Machine-learning estimates, not calculations

zinc-blende InP (F-43m), O occupying one P site directly beside a vacant P site by ML-predicted HSE06 → binding energy (positive if they attract) (O_P(+1) + v_P(+1) → O_P–v_P(+2)) 0.16 eV
HfZrO4 (Pc), vacancy left by a missing O atom and S at a site normally held by O side by side, an ordered alloy by ML-estimated HSE06 → binding energy of the -4 complex 0.6 eV
4H-SiC (P63mc), complex of B replacing a C atom and substitutional Mg on the Si sublattice by estimated HSE06 → binding energy of the 0 complex 1.4 eV
monoclinic Ga2O3, O interstitial beside Be at a Ga site by estimated HSE06 → neutral binding energy 1.58 eV
argutite (GeO2), Ti_Ge-H_i pair by ML-estimated HSE06 → binding energy (positive if they attract) (Ti_Ge(0) + H_i(+1) → Ti_Ge–H_i(+1)) 0.09 eV
baddeleyite-type HfO2, single S atom replacing O and Br at a site normally held by O on neighbouring sites by ML-predicted HSE06 → energy lowering upon pairing, Br_O(+1) + S_O(+4) → Br_O–S_O(+5) 0.09 eV
h-BN (P63/mmc), B on N's site next to Sn on B's site by estimated HSE06 → binding energy with pair and constituents neutral 3.21 eV
wurtzite GaN, In on Ga's site next to Ti on Ga's site by surrogate HSE06 → complex binding energy for total charge +1 0.07 eV
wurtzite ZnO (P63mc), complex of an Al_Zn substitution and a Ti atom occupying a Zn site by ML-estimated HSE06 → binding energy when E_F lies at mid-gap -0.92 eV
α-quartz SiO2, Na interstitial beside interstitial H by ML-predicted HSE06 → complex binding energy for total charge 0 1.76 eV
β-Si3N4 (P63/m), C on Si's site next to S on N's site by ML-predicted HSE06 → charge-neutral pair binding energy 3.33 eV
C (Fd-3m), Cl_i interstitial paired with a H interstitial by surrogate HSE06 → binding energy (positive if they attract) (Cl_i(+1) + H_i(+1) → Cl_i–H_i(+2)) 0.06 eV